PtTe contact to monolayer MoS₂
functional: ML-r2SCAN+rVV10
unrelaxed work of separation: 0.33 J/m²

AlCa₃Sb₃ [Cmce, orthorhombic], Sb antisite on the Al site
functional: ML-r2SCAN+rVV10 with HSE06 band edges
remark: further charges may be stable
transition level above valence band (0/-1): 0.79 eV

PdCr₂C [P6₃/mmc, hexagonal], neutral Pd vacancy, Pd-rich
functional: ML-r2SCAN meta-GGA
formation energy: 1.72 eV

amorphous Si₀.₉B₀.₁O₁.₁₉N₀.₅₁/GaN interface
functional: ML-r2SCAN with hybrid band edges
remark: a learned potential made the glass; this method failed a lab check
electron barrier: 3.55 eV